Surrogate-model predictions

formula & functional & remark & ideal work of separation (W_sep) [J/m²] \\
\hline
I4/mcm Hf2Si(001) on R-3m MgAl2Se4(0001) & ML-r2SCAN+rVV10 & this method failed a lab check: work of separation & 0.93 \\
P4/mmm SrNb4O6(001)/P63mc CuI(10-10) stack & ML-r2SCAN+rVV10 & this method failed a lab check: work of separation & 0.76 \\
Fd-3m LaNi2(100)/I4/mmm Na4OI2(001) stack & ML-r2SCAN+rVV10 & this method failed a lab check: work of separation & 0.4 \\
P6/mmm LaCu2(0001)/Pm-3m TiTc(100) stack & ML-r2SCAN+rVV10 & - & 3.63 \\
I4/mmm Gd2BiO2(001)/Fm-3m La(111) stack & ML-r2SCAN+rVV10 & - & 2.48 \\
P63/mmc LiO(10-12) on Fm-3m Mg2Ge(110) & ML-r2SCAN+rVV10 & - & 3.08 \\
P63mc CdSe(10-10)/P-3m1 CaMg2N2(10-11) stack & ML-r2SCAN+rVV10 & - & 0.64 \\
Pm-3m NbO(100)/P4/mmm NbRu(101) stack & ML-r2SCAN+rVV10 & - & 4.7 \\